intermetallic Nb2Ru3Cd in P4/mmm, tetragonal, (110)-oriented surface / ML-DFT (r2SCAN) / specific surface energy: 2.07 J/m^2
intermetallic ZrCu6In6 in Immm, orthorhombic, (100)-oriented surface / ML-DFT (r2SCAN) / r2SCAN-calculated hydrogen adsorption energy ΔE_H: -0.53 eV